Rb4B9Se9 (I-42m) / ML-r²SCAN and r²SCAN+rVV10 / static permittivity: 5.57
monoclinic Sc2CO5 (C2/c) / ML-HSE06 / static permittivity: 14.0
orthorhombic NaCdAsO4 (Pnma) / ML-r²SCAN+U and HSE06 / static permittivity: 7.1
Al3VO5(OH)3 (P21/m) / ML-r²SCAN+U and HSE06 / static permittivity: 9.0
FePF6 (Immm) / ML-PBEsol+U / static permittivity: 5.91
tetragonal HfGa2O5 (P4/mmm) / ML-r2SCAN / static permittivity: 21.1
ZnGa2SiN4 (Pmn21) / ML-r2SCAN / static permittivity: 9.5
orthorhombic Mg2Zn2SiGeO8 (Pmn2_1) / ML-r²SCAN0 / static permittivity: 6.6
Ba7Pu2MnCu2O16 (P1) / ML-r²SCAN+U and HSE06 / static permittivity: 19.1
triclinic Ba3Si6O7(TiN2)2N4 (P1) / ML-PBE0 / static permittivity: 14.0
tetragonal Sr4Al6CrO16 (I-4) / ML-r2SCAN / static permittivity: 8.7
orthorhombic CuAlO(PO4) (Pnma) / ML-r²SCAN+U and HSE06 / static permittivity: 6.35
monoclinic Rb3SbF6 (P2_1/c) / ML-r2SCAN / static permittivity: 9.0
cubic MgFe3TePb2O10 (Fm-3m) / ML-r²SCAN+U and HSE06 / static permittivity: 45.5
orthorhombic neodymium oxytelluride (Pnnm) / ML-r²SCAN, with HSE06's ε∞ / static permittivity: 18.1
monoclinic Zn3CrIn3N7 (P2) / ML-r2SCAN / static permittivity: 16.9
Y3Cu3Sb4 (I-43d) / ML-r2SCAN / static permittivity: 30.6
K2CaHgSbAs (P-1) / ML-HSEsol / static permittivity: 12.9
tetragonal Hg4BeSe5 (I-4) / ML-r2SCAN / static permittivity: 22.8
orthorhombic TlNbO2Cl2 (Amm2) / ML-r2SCAN / static permittivity: 31.1
tetragonal Li2HgTiO4 (I-42m) / ML-r2SCAN / static permittivity: 12.6
monoclinic Ba2Mo3S10 (C2/m) / ML-r²SCAN+U and HSE06 / static permittivity: 12.9
CdSe (P63/mmc) / ML-r²SCAN and HSE06 / static permittivity: 20.8
hexagonal Sm3WO6I3 (P6_3/m) / ML-r2SCAN / static permittivity: 16.0